Machine-learning estimates, not calculations

ScPd3 (111)/GaAs (110) junction | ML-estimated r²SCAN+rVV10 (remark: this method failed a lab check: work of separation) | ideal work of separation: 1.94 J/m²
Ti3Al (0001)/Ni3Si (111) junction | ML-estimated r²SCAN+rVV10 | ideal work of separation: 4.68 J/m²
Al (001)/ZrO2 (−111) (baddeleyite structure) interface | ML-estimated r²SCAN+rVV10 (remark: this method failed a lab check: a work of adhesion's change between two substrates) | ideal work of separation: 1.26 J/m²
In (101)/B-terminated ScB2 (0001) (aluminium diboride type) interface | ML-estimated r²SCAN+rVV10 (remark: this method has passed no lab check, and failed one on pairs that react) | ideal work of separation: 2.41 J/m²
ZrSi2 (001)/CuAl2 (101) junction | ML-estimated r²SCAN+rVV10 | ideal work of separation: 2.18 J/m²
Co2MnSn (110)/NaAlF4 (010) junction | ML-estimated r²SCAN+rVV10 (remark: this method failed a lab check: work of separation) | ideal work of separation: 0.31 J/m²
Fm-3m Ac(100) on Fm-3m NbN(100) | ML-estimated r²SCAN+rVV10 | ideal work of separation: 1.72 J/m²
Bi3Se4 (0001)/ThGe (100) junction | ML-estimated r²SCAN+rVV10 | ideal work of separation: 1.12 J/m²
Ti5Si3 (10-10)/TaP (103) junction | ML-estimated r²SCAN+rVV10 | ideal work of separation: 3.84 J/m²
Ir (100)/Ag (110) junction | ML-estimated r²SCAN+rVV10 | ideal work of separation: 3.03 J/m²
Ag (111)/Co2B (101) junction | ML-estimated r²SCAN+rVV10 | ideal work of separation: 2.71 J/m²
CdF2 (110)/Sr3P2O8 (0001) junction | ML-estimated r²SCAN+rVV10 | ideal work of separation: 0.85 J/m²
Sr3Ti2O7 (001)/CaHBr (001) junction | ML-estimated r²SCAN+rVV10 | ideal work of separation: 0.36 J/m²
Co2MnSn (111)/Cu2GeTe3 (101) junction | ML-estimated r²SCAN+rVV10 | ideal work of separation: 2.63 J/m²
Pd3B (001)/Pt3Si (10-1) junction | ML-estimated r²SCAN+rVV10 | ideal work of separation: 3.51 J/m²
NbGa3 (001)/NiSi (011) junction | ML-estimated r²SCAN+rVV10 | ideal work of separation: 2.95 J/m²
VP (10-10)/ScAl3 (100) junction | ML-estimated r²SCAN+rVV10 | ideal work of separation: 2.44 J/m²
MoSi2 (110)/MgAu (111) junction | ML-estimated r²SCAN+rVV10 | ideal work of separation: 2.53 J/m²
Fd-3m LiZn(100) on Fm-3m Co2MnSi(110) | ML-estimated r²SCAN+rVV10 | ideal work of separation: 2.35 J/m²
BaHfN2 (001)/ScPO4 (110) junction | ML-estimated r²SCAN+rVV10 | ideal work of separation: 0.64 J/m²
RuAl (110)/CoPt (001) junction | ML-estimated r²SCAN+rVV10 | ideal work of separation: 4.21 J/m²
PdCu3 (110)/KZnF3 (110) junction | ML-estimated r²SCAN+rVV10 (remark: this method failed a lab check: work of separation) | ideal work of separation: 0.65 J/m²
SrMg2As2 (10-11)/monoclinic HfO2 (10-1) junction | ML-estimated r²SCAN+rVV10 | ideal work of separation: 1.26 J/m²
SrTiO3 (110)/AlGaAs2 (100) [zincblende (110)] junction | ML-estimated r²SCAN+rVV10 | ideal work of separation: 1.7 J/m²
LuMg (100)/AgGaTe2 (101) junction | ML-estimated r²SCAN+rVV10 (remark: this method failed a lab check: work of separation) | ideal work of separation: 2.4 J/m²
R-3c AlF3(01-12) on P4/nmm LiOH(001) | ML-estimated r²SCAN+rVV10 | ideal work of separation: 0.17 J/m²
CoGa3 (111)/LaMg3 (111) junction | ML-estimated r²SCAN+rVV10 | ideal work of separation: 2.66 J/m²
tetragonal YSi2 (101)/CaTiO3 (010) junction | ML-estimated r²SCAN+rVV10 (remark: this method failed a lab check: work of separation) | ideal work of separation: 1.72 J/m²
Pb (111)/VC (110) (rock salt type) interface | ML-estimated r²SCAN+rVV10 (remark: this method has passed no lab check, and failed one on pairs that react) | ideal work of separation: 1.96 J/m²
tetragonal MoO2 (001)/ZrSiSe (001) junction | ML-estimated r²SCAN+rVV10 | ideal work of separation: 1.25 J/m²
P6/mmm TaB2(10-12) on Fm-3m NbC(100) | ML-estimated r²SCAN+rVV10 | ideal work of separation: 3.46 J/m²
SrCO3 (101)/AlN (11-20) junction | ML-estimated r²SCAN+rVV10 | ideal work of separation: 1.12 J/m²